Estimates for ideal, clean interfaces

{"formula": "I4/mmm Sr3Ti2O7(001) on F-43m AlAs(100)", "xc": "ML-estimated r²SCAN+rVV10", "work of separation [J/m²]": 1.64}
{"formula": "Fm-3m NaI(110) on Pm-3m SrTiO3(110)", "xc": "ML-estimated r²SCAN+rVV10", "work of separation [J/m²]": 0.46}
{"formula": "Pbam Ca2SnO4(010) on I4/mmm Bi2O2Se(101)", "xc": "ML-estimated r²SCAN+rVV10", "work of separation [J/m²]": 0.86}
{"formula": "P6/mmm YbSi2(10-11) on Pnma YCuS2(100)", "xc": "ML-estimated r²SCAN+rVV10", "remark": "this method failed a lab check: work of separation", "work of separation [J/m²]": 0.72}